formula  symmetry  case  theory  remark  result
amorphous As33Ge9Se58  -  -  ML-r2SCAN+rVV10  a learned potential made the glass  mass density (ρ) 4.3 g/cc
non-crystalline (B$_2$O$_3$)$_{0.467}$(La$_2$O$_3$)$_{0.2}$(MgO)$_{0.333}$  -  -  ML-r²SCAN  a learned potential made the glass  static relative permittivity ε$_r$ 11
cadmium(0001) bonded to magnesium aluminate (001)  -  -  ML-r2SCAN+rVV10 with HSE06 band edges  -  electron barrier height 3.0 eV
BaHfSi3O9  P-6c2  Tb on Ba's site  ML-r2SCAN with HSE06 band edges  further charges may be stable; 4f levels left out  (0/−) CTL above the VBM 6.0 eV
non-crystalline (Nb$_2$O$_5$)$_{0.207}$(SrO)$_{0.4}$(Ta$_2$O$_5$)$_{0.172}$(HfO$_2$)$_{0.221}$  -  -  ML-r2SCAN with HSE06's shift  a learned potential made the glass; this method failed a lab check  predicted optical band gap (Tauc) 4.6 eV
Sn in hcp Co at 600 K  -  -  ML-r²SCAN  -  intergranular segregation free energy -0.6 eV
non-crystalline Ge$_{31}$As$_{19}$Se$_{50}$ (at.%)  -  -  ML-r2SCAN+rVV10  a learned potential made the glass  elastic modulus (E) 23 GPa
P-4m2 InGaAs2(112) [zincblende (110)] on Fm-3m LaP(100)  -  -  ML-r2SCAN+rVV10 with HSE06 band edges  -  valence-band edge of the film above that of the substrate -0.1 eV
MgCoAs$_2$F$_{14}$  R$\bar{3}$  -  ML-r2SCAN+U+rVV10  -  shear modulus 27 GPa
Zr$_3$NiRhZnPt$_3$  Cm  -  ML-r²SCAN  -  heat of formation -0.9 eV per atom
NaTlThCl$_6$  P$\bar{3}$1c  -  ML-r2SCAN+rVV10  -  compression modulus 18 GPa
non-crystalline (SiO$_2$)$_{0.85}$(WO$_3$)$_{0.15}$  -  -  ML-r2SCAN+rVV10  a learned potential made the glass  formation energy per atom -2.8 eV per atom